Estimated by a model fitted to DFT

{"formula": "ε-Cu15Si4(110) on a tetragonal MnF2(100) substrate", "xc": "ML-estimated r2SCAN+rVV10", "remark": "this method failed a lab check: work of separation", "work of separation [J/m²]": 0.68}
{"formula": "rhombohedral YOF(0001) on a rhombohedral NaErS2(0001) substrate", "xc": "ML-estimated r2SCAN+rVV10", "work of separation [J/m²]": 0.36}